ML-r2SCAN predicts that MnAl2Si2GeTe3 (P-3m1) has a shear elastic modulus of 17.1 GPa.
ML-r2SCAN+rVV10 gives orthorhombic MgB4(100) covered by orthorhombic ScAlO3(100) (remark: this method failed a lab check) a work of separation per unit area of 1.33 J m-2.
ML-r2SCAN+rVV10 gives the Nb3TeCl7 bilayer (remark: this method failed a lab check) a separation energy per unit area of 0.235 J m-2.
ML-r2SCAN gives Ni6MnZr (P4/mmm) a bulk elastic modulus of 184 GPa.
ML-HSEsol gives Sn4Cd3MgAs8 (Cc) an electronic part of the relative permittivity (εel) of 11.7.
ML-r2SCAN predicts that ZrW2 on 6H-SiC(000-1) has an interface energy per unit area of 0.59 J m-2.
ML-r2SCAN+rVV10 predicts that Ru(0001) bonded to YF3(001) (remark: this method failed a lab check) has an interface separation energy of 0.80 J m-2.
ML-r2SCAN gives amorphous SiO2/HfO2 with a mixed-oxide dipole layer (75% Mo, 25% Cs) (remark: a learned potential made the glass; this method failed a lab check; the HfO2 is largely crystalline) a Vth shift of -0.918 V.
ML-r2SCAN+rVV10, from the Fermi surface predicts that Sn3Zn2 (P6_3/mmc) has a ⟨ħω_p⟩ of 7.24 eV.
ML-r2SCAN gives an isolated Sb impurity in fcc copper an E_sol relative to the pure solute element of 0.85 eV.
ML-r2SCAN predicts that the (20-21) face of Sn2Ag3La (P6/mmm) has an energy of fluorine adsorption with the regularized-restored SCAN (r²SCAN) functional of -2.05 eV.
ML-r2SCAN+rVV10 predicts that amorphous Si–Te–Se (20 at.% Si, 48 at.% Te and 32 at.% Se) (remark: a learned potential made the glass) has a formation energy of -0.12 eV per atom.
ML-r2SCAN+rVV10 gives Rh(001) bonded to NiGe(011) (remark: this method failed a lab check) an interface separation energy of 3.76 J m-2.
ML-r2SCAN predicts that CsBeF3 (Pm-3m) (remark: without LO-TO splitting) has a highest optical phonon frequency at Γ of 620 1/cm.
ML-r2SCAN+D4 gives Ta2SbS10 (P2_12_12) a bulk elastic modulus of 15.9 GPa.
ML-HSE06 with spin–orbit coupling predicts that an In0.625Al0.25Ga0.125As/Ga0.125In0.875P heterostructure on InP(001) (remark: this method failed a lab check) has a valence band lineup (In0.625Al0.25Ga0.125As measured from In0.875Ga0.125P) of 0.30 eV.